Estimated by a model fitted to DFT

crystal; space group; system; theory; remark; result
cubic InP; F-43m; nearest-neighbor Zn_In–Fe_i pair; ML-HSE; -; association energy (Fermi level in the middle of the gap, positive means attraction) 0.59 eV
beta-Ga2O3; -; nearest-neighbor Ge_Ga–W_Ga pair; ML-estimated HSE; shallow levels aren't counted; (+4/+3) thermodynamic transition level above the valence band edge 1.49 eV
diamond-cubic C; Fd-3m; copper interstitial migration, doubly positive; ML-predicted r²SCAN; -; migration barrier 0.73 eV
h-BN; P6_3/mmc; complex of a lithium atom occupying a boron lattice site and a vanadium interstitial; surrogate HSE; -; association energy (Fermi level at the conduction band minimum, positive means attraction) 1.96 eV
α-Al2O3; -; nearest-neighbor P_Al–V_O pair; estimated HSE; -; association energy ((P_Al–V_O)^{-2} from P_Al^{-2} + V_O^{0}, positive means attraction) 2.02 eV
m-HfO2; -; nearest-neighbor Mn_i–N_i pair; ML-predicted HSE; shallow levels aren't counted; (+4/+3) thermodynamic transition level above the valence band edge 1.37 eV
wurtzite GaN; P6_3mc; nearest-neighbor Sn_Ga–Sr_Ga pair; estimated HSE; shallow levels aren't counted; (+1/0) thermodynamic transition level above the valence band edge 0.36 eV
rock-salt TiC; Fm-3m; V_C-mediated As_C diffusion; ML-estimated r²SCAN; -; migration barrier 4.48 eV
ZrO2; P42/nmc; Ga migration by the interstitial mechanism, tetragonal, charge +3; ML-predicted HSE; -; migration barrier 1.98 eV
zinc-blende ZnSe; -; nearest-neighbor In_Zn–F_i pair; surrogate HSE; -; association energy ((In_Zn–F_i)^{0} from In_Zn^{+1} + F_i^{-1}, positive means attraction) 0.55 eV
alpha-quartz SiO2; P3221; Sc on Si's site next to a vacancy of Si; surrogate HSE; shallow levels aren't counted; (-1/-2) thermodynamic transition level above the valence band edge 4.37 eV
anatase TiO2; -; nearest-neighbor Al_Ti–Hf_Ti pair; ML-estimated HSE; shallow levels aren't counted; (+1/0) thermodynamic transition level above the valence band edge 0.7 eV
beta-Si3N4; P6_3/m; nearest-neighbor In_Si–P_Si pair; ML-estimated HSE; -; association energy ((In_Si–P_Si)^{0} from In_Si^{-1} + P_Si^{+1}, positive means attraction) 0.8 eV
diamond-cubic Ge; Fd-3m; vacancy of Ge next to interstitial Be; ML-HSE; -; association energy ((V_Ge–Be_i)^{-1} from V_Ge^{-1} + Be_i^{0}, positive means attraction) 2.55 eV
wurtzite ZnO; P6_3mc; nearest-neighbor Cu_Zn–Mo_Zn pair; ML-HSE; shallow levels aren't counted; (+1/0) thermodynamic transition level above the valence band edge 2.35 eV
bixbyite In2O3; Ia-3; F on O's site next to interstitial Co; surrogate HSE; -; association energy (neutral pair from neutral constituents, positive means attraction) -0.33 eV
HfZrO4; Pc; Re on Zr's site next to interstitial F, an ordered alloy; surrogate HSE; -; association energy ((Re_Zr–F_i)^{+1} from Re_Zr^{+2} + F_i^{-1}, positive means attraction) 0.51 eV
4H-SiC; -; nearest-neighbor Be_C–Ni_i pair; ML-predicted HSE; -; association energy ((Be_C–Ni_i)^{0} from Be_C^{-1} + Ni_i^{+1}, positive means attraction) 2.39 eV
α-CaF2; -; nearest-neighbor In_Ca–Ni_i pair; estimated HSE; -; association energy ((In_Ca–Ni_i)^{-2} from In_Ca^{-1} + Ni_i^{-1}, positive means attraction) 0.31 eV
fluorite-type NiSi2; Fm-3m; V_Si-mediated Pd_Si diffusion; surrogate r²SCAN; -; migration barrier 1.78 eV
HfSiO4; I41/amd; Si on Hf's site next to W on Hf's site; surrogate HSE; -; association energy ((Si_Hf–W_Hf)^{+1} from Si_Hf^{0} + W_Hf^{+1}, positive means attraction) 0.26 eV
diamond cubic Si; Fd-3m; nearest-neighbor Sb_Si–Fe_i pair; ML-HSE; -; association energy (neutral pair from neutral constituents, positive means attraction) 0 eV
bromellite (BeO); -; nearest-neighbor C_Be–F_O pair; ML-estimated HSE; -; association energy ((C_Be–F_O)^{+1} from C_Be^{0} + F_O^{+1}, positive means attraction) 1.22 eV
zinc-blende ZnS; F-43m; bromine interstitial migration, singly negative; ML-r²SCAN; -; migration barrier 0.63 eV
tetragonal SnO; P4/nmm; V_O-mediated C_O diffusion, doubly negative; ML-predicted r²SCAN; -; migration barrier 2.03 eV
zinc-blende SiGe; F-43m; nearest-neighbor Sn_Ge–V_Ge pair, alloy in an ordered configuration; ML-predicted HSE; -; association energy ((Sn_Ge–V_Ge)^{0} from Sn_Ge^{0} + V_Ge^{0}, positive means attraction) 0.46 eV
sinoite (Si2N2O); -; nearest-neighbor Te_N–V_O pair; surrogate HSE; shallow levels aren't counted; (+3/+2) thermodynamic transition level above the valence band edge 0.6 eV
zinc-blende ZnTe; -; nearest-neighbor Be_Zn–Nb_Zn pair; ML-predicted HSE; -; association energy (neutral pair from neutral constituents, positive means attraction) 0.1 eV
wurtzite AlN; P6_3mc; nearest-neighbor C_i–Co_i pair; surrogate HSE; shallow levels aren't counted; (0/-1) thermodynamic transition level above the valence band edge 3.42 eV
hcp Co; P6_3/mmc; V_Co-mediated Li_Co diffusion; estimated r²SCAN; -; migration barrier 0.86 eV
zinc-blende GaAs; F-43m; Ag on Ga's site next to O on As's site; estimated HSE; shallow levels aren't counted; (0/-1) thermodynamic transition level above the valence band edge 0.26 eV
Cu2O; Pn-3m; nearest-neighbor Br_O–S_O pair; surrogate HSE; -; association energy ((Br_O–S_O)^{+1} from Br_O^{+1} + S_O^{0}, positive means attraction) 0.03 eV